Crystal & Method & Remark & Result \\
\hline
P-43m Cu3VSe4(100) on I-42d ZnCN2(110) & ML-r²SCAN+rVV10 with HSE06 band edges & - & E$_{v}$(Cu$_{3}$VSe$_{4}$) - E$_{v}$(ZnCN$_{2}$) 1.87 eV \\
R-3m SrZrN$_{2}$(10-14)/Imma PdAl$_{7}$(010) stack & ML-r²SCAN+rVV10 with HSE06 band edges & - & E$_{v}$(SrZrN$_{2}$) - E$_{v}$(PdAl$_{7}$) -0.65 eV \\
P6$_{3}$mc ZnS(0001)A/F-43m InP(111)A stack, lattice match 2 & ML-r²SCAN+rVV10 with HSE06 band edges & - & E$_{v}$(ZnS) - E$_{v}$(InP) -0.70 eV \\
Pbca ZnSb(001)/I-42d CuInSe$_{2}$(101) stack & ML-r²SCAN+rVV10 with HSE06 band edges & - & E$_{v}$(ZnSb) - E$_{v}$(CuInSe$_{2}$) 0.64 eV \\
P6$_{3}$mc BeO(10-10)/P4$_{2}$/nmc HfO$_{2}$(001) stack, lattice match 2 & ML-r²SCAN+rVV10 with HSE06 band edges & - & E$_{v}$(BeO) - E$_{v}$(HfO$_{2}$) 0.46 eV \\
P-3m1 CaO$_{2}$H$_{2}$(0001)/P6$_{3}$cm YInO$_{3}$(11-20) stack & ML-r²SCAN+rVV10 with HSE06 band edges & - & E$_{v}$(CaO$_{2}$H$_{2}$) - E$_{v}$(YInO$_{3}$) -0.96 eV \\
F-43m InSb(110) on Fd-3m MgAl2O4(100) & ML-r²SCAN+rVV10 with HSE06 band edges & - & E$_{v}$(InSb) - E$_{v}$(MgAl$_{2}$O$_{4}$) 4.14 eV \\
Fm-3m Mg$_{2}$Sn(111)/P2$_{1}$/m ZrSe$_{3}$(001) stack & ML-r²SCAN+rVV10 with HSE06 band edges & - & E$_{v}$(Mg$_{2}$Sn) - E$_{v}$(ZrSe$_{3}$) 0.70 eV \\
Fdd2 Au$_{2}$O$_{3}$(110)/I-42d CuGaSe$_{2}$(110) stack & ML-r²SCAN+rVV10 with HSE06 band edges & - & E$_{v}$(Au$_{2}$O$_{3}$) - E$_{v}$(CuGaSe$_{2}$) -0.72 eV \\
P21/c HfO2(10-1) on Pcca BiGaO3(010), fit 2 & ML-r²SCAN+rVV10 with HSE06 band edges & - & E$_{v}$(HfO$_{2}$) - E$_{v}$(BiGaO$_{3}$) -0.92 eV \\
R-3m RbTmS2(10-14) on P2/c ScNbO4(010) & ML-r²SCAN+rVV10 with HSE06 band edges & 4f levels left out & E$_{v}$(RbTmS$_{2}$) - E$_{v}$(ScNbO$_{4}$) 2.53 eV \\
Cmc21 Al4CO4(010) on Pnma LaYO3(100) & ML-r²SCAN+rVV10 with HSE06 band edges & - & E$_{v}$(Al$_{4}$CO$_{4}$) - E$_{v}$(LaYO$_{3}$) 0.07 eV \\
P3$_{2}$21 SiO$_{2}$(10-11)/F-43m InAs(110) stack & ML-r²SCAN+rVV10 with HSE06 band edges & - & E$_{v}$(SiO$_{2}$) - E$_{v}$(InAs) -3.73 eV \\
Ibam SiS$_{2}$(100)/R-3m YOF(0001) stack & ML-r²SCAN+rVV10 with HSE06 band edges & - & E$_{v}$(SiS$_{2}$) - E$_{v}$(YOF) 0.48 eV \\
P-4m2 Ga$_{2}$AsP(001) [zincblende (100)]/P-31m PbSb$_{2}$O$_{6}$(11-20) stack & ML-r²SCAN+rVV10 with HSE06 band edges & - & E$_{v}$(Ga$_{2}$AsP) - E$_{v}$(PbSb$_{2}$O$_{6}$) 1.87 eV \\
P41212 SiO2(001) on Cmme Pb2OClF(010) & ML-r²SCAN+rVV10 with HSE06 band edges & - & E$_{v}$(SiO$_{2}$) - E$_{v}$(Pb$_{2}$OClF) -2.41 eV \\